Estimates for ideal, clean interfaces

estimated r2SCAN+rVV10 gives cubic NaCl (100) on rhombohedral Sr3P2O8 (0001) an interfacial work of separation of 0.4 J/m². estimated r2SCAN+rVV10 predicts that orthorhombic TiSi (001) on trigonal BaMg2Bi2 (0001) (remark: this method failed a lab check: work of separation) has an interfacial work of separation of 1.25 J/m². estimated r2SCAN+rVV10 predicts that Ima2 Ba2In2O5(100) on R-3m RbTbS2(10-14) has an interfacial work of separation of 1.3 J/m². estimated r2SCAN+rVV10 predicts that cubic AgBr (111) on orthorhombic CaSO4 (100) has an interfacial work of separation of 0.29 J/m². estimated r2SCAN+rVV10 predicts that cubic Cu3Au (100) on cubic SrTiO3 (100) (remark: this method failed a lab check: work of separation) has an interfacial work of separation of 1.98 J/m². estimated r2SCAN+rVV10 predicts that Fm-3m La(111) on Cmcm TaB(001) has an interfacial work of separation of 3.28 J/m². estimated r2SCAN+rVV10 gives a film of Ca (001) on PtSi (111) (remark: this method has passed no lab check, and failed one on pairs that react) an interfacial work of separation of 2.3 J/m². estimated r2SCAN+rVV10 predicts that hexagonal TiSe (10-10) on hexagonal BaAgSb (0001) (remark: this method failed a lab check: work of separation) has an interfacial work of separation of 0.48 J/m². estimated r2SCAN+rVV10 gives hexagonal LaCu2 (10-10) on TiO2 (101) (I4_1/amd) (remark: this method failed a lab check: work of separation) an interfacial work of separation of 1.7 J/m². estimated r2SCAN+rVV10 predicts that cubic Ni3Si (111) on trigonal V6C5 (0001) has an interfacial work of separation of 5.08 J/m². estimated r2SCAN+rVV10 predicts that C2/m TaAs2(20-1) on Im-3m Nb(110) has an interfacial work of separation of 4.32 J/m². estimated r2SCAN+rVV10 predicts that Pm-3m LaMg(110) on Fm-3m NbC(100) has an interfacial work of separation of 2.13 J/m². estimated r2SCAN+rVV10 predicts that trigonal Ti3O (10-10) on cubic Li (100) has an interfacial work of separation of 1.9 J/m². estimated r2SCAN+rVV10 gives cubic VH2 (111) on hexagonal Ti2AlC (0001) an interfacial work of separation of 4.41 J/m². estimated r2SCAN+rVV10 gives cubic YPt3 (110) on orthorhombic PtGeSe (010) (remark: this method failed a lab check: work of separation) an interfacial work of separation of 2.25 J/m². estimated r2SCAN+rVV10 predicts that orthorhombic P (010) on orthorhombic CsPbBr3 (010) has an interfacial work of separation of 0.28 J/m². estimated r2SCAN+rVV10 gives hexagonal Ti3SiC2 (0001) on hexagonal CdBr2 (0001) [4H polytype] (remark: this method failed a lab check: work of separation) an interfacial work of separation of 1.89 J/m². estimated r2SCAN+rVV10 predicts that rhombohedral PtTe (0001) on cubic Rb2PtCl6 (110) (remark: this method failed a lab check: work of separation) has an interfacial work of separation of 0.22 J/m². estimated r2SCAN+rVV10 gives TiSi2 (010) (Cmcm) on cubic Pt (111) an interfacial work of separation of 4.77 J/m². estimated r2SCAN+rVV10 predicts that tetragonal CuInS2 (101) on orthorhombic SrN6 (113) has an interfacial work of separation of 0.63 J/m². estimated r2SCAN+rVV10 predicts that Zn(0001) on HfC(001) (rock salt structure) (remark: this method has passed no lab check, and failed one on pairs that react) has an interfacial work of separation of 1.84 J/m². estimated r2SCAN+rVV10 predicts that orthorhombic CaSnO3 (100) on cubic Rb2Se (110) has an interfacial work of separation of 0.91 J/m². estimated r2SCAN+rVV10 gives hexagonal CdSe (10-10) on tetragonal ZnF2 (110) an interfacial work of separation of 0.4 J/m². estimated r2SCAN+rVV10 gives rhombohedral Sb (0001) on tetragonal TiGa3 (112) an interfacial work of separation of 0.92 J/m². estimated r2SCAN+rVV10 gives tetragonal Pt3Ge (211) on rhombohedral NiS (11-20) an interfacial work of separation of 1.87 J/m². estimated r2SCAN+rVV10 gives P4/nmm InBi(001) on Pm-3m ScPt(110) an interfacial work of separation of 1.13 J/m². estimated r2SCAN+rVV10 predicts that TiSi2 (010) (Cmcm) on cubic Ta (110) has an interfacial work of separation of 4.82 J/m². estimated r2SCAN+rVV10 gives cubic ZrB12 (111) on cubic Ir2P (111) an interfacial work of separation of 4.04 J/m². estimated r2SCAN+rVV10 gives TiSi2 (001) (Fddd) on tetragonal MoO2 (101) an interfacial work of separation of 2.78 J/m². estimated r2SCAN+rVV10 gives P6222 TaGe2(0001) on R-3m Sb(0001) an interfacial work of separation of 1.17 J/m². estimated r2SCAN+rVV10 predicts that cubic ErSb (100) on cubic GdSb (100) has an interfacial work of separation of 1.56 J/m². estimated r2SCAN+rVV10 gives cubic Ta (110) on hexagonal CdS (11-20) (remark: this method failed a lab check: work of separation) an interfacial work of separation of 2.55 J/m².